Machine-learning estimates, not calculations

zinc-blende InP, interstitial I atoms, q = -1 | ML-r2SCAN | hopping barrier for long-range diffusion: 0.93 eV
2H-WSe2, C_Se substitution next to Nb in place of one W atom | ML-HSE06 | binding energy of the -1 complex: -0.04 eV
4H-SiC, Na_i defect with As substituting for Si as its nearest neighbour | estimated HSE06 | neutral binding energy: 0.35 eV
rutile SnO2 (P42/mnm), Cu_Sn-Ge_Sn complex | ML-estimated HSE06 (remark: shallow levels aren't counted) | energy of the 0/-1 transition above the valence band top: 1.04 eV
zinc-blende GaSb (F-43m), Cl interstitial directly beside Zn substituting for Ga | estimated HSE06 | energy released by the reaction Zn_Ga(-1) + Cl_i(-1) → Zn_Ga–Cl_i(-2): -0.14 eV
hexagonal La2O3, Br_O-Nb_La pair | estimated HSE06 (remark: shallow levels aren't counted) | transition level above valence band (+5/+3): 0.35 eV
MgO (Fm-3m), Na on Mg's site next to Zr on Mg's site | surrogate HSE06 (remark: shallow levels aren't counted) | thermodynamic charge transition level (0/-1) from the valence band: 5.96 eV
monoclinic HfO2, V_Hf defect and an interstitial Cu atom on neighbouring sites | estimated HSE06 | binding energy (positive if they attract) (v_Hf(-4) + Cu_i(+2) → v_Hf–Cu_i(-2)): 4.4 eV
quartz-type GeO2, nearest-neighbour pair of Cl at an interstitial site and one La atom in place of a host Ge atom | ML-HSE06 | pair binding energy at total charge 0: 1.71 eV
wurtzite GaN, nearest-neighbor pair of an extra, interstitial H atom and interstitial Cu | ML-predicted HSE06 | charge-neutral pair binding energy: 2.01 eV
HfZrO4 (Pc), first-neighbour pair formed by a single Cu interstitial and interstitial O, an ordered alloy | ML-estimated HSE06 (remark: shallow levels aren't counted) | ε(0/-1) measured down from the conduction band edge: 2.87 eV
alpha-quartz SiO2 (P3221), Mg_Si-Zn_Si pair | estimated HSE06 (remark: shallow levels aren't counted) | transition level below conduction band (-3/-4): 2.91 eV
wurtzite AlN (P63mc), 1NN complex of one Sn atom in place of a host Al atom with P at a site normally held by Al | ML-predicted HSE06 (remark: shallow levels aren't counted) | transition level above valence band (+1/-1): 4.28 eV
wurtzite ZnO, interstitial Cl atom as a nearest neighbour of one Mg atom in place of a host Zn atom | estimated HSE06 | energy released by the reaction Mg_Zn(0) + Cl_i(+1) → Mg_Zn–Cl_i(+1): 0.13 eV
zinc-blende ZnSe, S replacing a Se atom beside substitutional Al on the Zn sublattice | ML-HSE06 | binding energy at E_F = the valence band's top: 0.13 eV
monoclinic Ga2O3, Zr occupying one Ga site adjacent to the Ni-on-Ga substitution | ML-predicted HSE06 (remark: shallow levels aren't counted) | thermodynamic charge transition level (+1/0) from the valence band: 1.09 eV
InGaZnO4, interstitial Mn with charge 0, ordered crystalline | ML-predicted r2SCAN | activation energy for migration: 0.45 eV
zinc-blende BAs, Ge on the B site next to a Si atom occupying a B site | ML-HSE06 | reaction energy gain for Ge_B(+1) + Si_B(+1) + 2 e⁻ → Ge_B–Si_B(0): -0.35 eV
alpha-Al2O3, interstitial K beside Zn at an Al site | surrogate HSE06 | binding energy (positive if they attract) (Zn_Al(0) + K_i(+1) → Zn_Al–K_i(+1)): 0.36 eV
monoclinic ZrO2, single H interstitial and one Na atom in place of a host Zr atom on neighbouring sites | ML-HSE06 (remark: shallow levels aren't counted) | ε(-2/-4) above the valence band maximum: 4.73 eV
YF3, Hf on interstitial sites in charge state +2, orthorhombic | surrogate r2SCAN | kinetic barrier to long-range diffusion: 1.72 eV
germanium, single Cu interstitial paired with the F_i defect at nearest-neighbour distance | estimated HSE06 | pair binding energy at total charge 0: 0.46 eV
β-Si3N4, Y substituting for Si immediately neighbouring a vacancy left by a missing N atom | ML-estimated HSE06 (remark: shallow levels aren't counted) | transition level below conduction band (+2/0): 4.52 eV
rutile titanium dioxide (No. 136), defect pair of a gallium atom occupying a titanium lattice site and vanadium at an interstitial site | surrogate HSE06 (remark: shallow levels aren't counted) | transition level above valence band (+2/+1): 2.05 eV